{"formula": "AlMg2Sn8", "sg": "No. 143", "xc": "ML-r²SCAN", "maximum Drude plasma frequency [eV]": 4.84}
{"formula": "Dy3InO6", "sg": "Cmc21", "case": "Dy vacancy, in the growth that favours it most", "xc": "ML-r²SCAN with HSE06 band edges", "remark": "further charges may be stable", "defect formation energy of the +2 charge state for EF at the valence band edge [eV]": 3.45}
{"formula": "K2WO3(TeO3)", "sg": "P21/c", "xc": "ML-r²SCAN", "vibrational Helmholtz free energy at 100 K [meV/atom]": 55.4}
{"formula": "Zr2RhAl4Zn2", "sg": "I4/mmm", "xc": "ML-r²SCAN", "universal elastic anisotropy index": 0.169}
{"formula": "F6NiPdRb2", "sg": "No. 2", "xc": "ML-r²SCAN+U", "modulus of elasticity in tension [GPa]": 60}
{"formula": "C20H36I2N4NiSi2", "sg": "No. 2", "xc": "ML-r²SCAN+rVV10", "predicted band gap with SOC [eV]": 2.15}
{"formula": "MgPtY4", "sg": "No. 216", "xc": "ML-r²SCAN", "volume per atom [Å³/atom]": 27.7}
{"formula": "CaBeIn2Ga2Se8", "sg": "Cccm", "xc": "ML-r²SCAN+rVV10", "predicted min. direct gap [eV]": 1.76}
{"formula": "BaLaZn10", "sg": "Pmmm", "xc": "ML-r²SCAN", "root-mean-square Fermi velocity [×10⁵ m/s]": 6.27}
{"formula": "CdPt4Tl", "sg": "No. 166", "xc": "ML-r²SCAN", "product of resistivity and electron mean free path along the most favourable axis [×10⁻¹⁶ Ω m²]": 12.0}
{"formula": "Au5Si2", "sg": "No. 15", "xc": "ML-r²SCAN", "reflectivity at 650 nm [%]": 67.3}
{"formula": "AgLa2Zn", "sg": "No. 225", "xc": "ML-r²SCAN", "reflectivity at 550 nm [%]": 58.0}
{"formula": "Ac2Cl3H2I", "sg": "No. 156", "xc": "ML-r²SCAN shifted to the HSE06 gap + spin-orbit coupling", "lowest photon energy with direct absorption coefficient α_dir ≥ 1 μm⁻¹ [eV]": 4.78}
{"formula": "Ni3P", "sg": "Cmcm", "case": "(100) surface", "xc": "ML-r²SCAN", "half the trace of the surface stress tensor (tensile positive) [N/m]": 1.78}
{"formula": "CaFe2In5", "sg": "I4/mmm", "xc": "ML-r²SCAN", "minimum Drude plasma frequency over polarization directions [eV]": 3.26}
{"formula": "Fdd2 Au2O3(100)/P-3m1 Ho2O2Se(0001)", "xc": "ML-r²SCAN+rVV10", "dipole-induced potential shift at the interface [eV]": 1.48}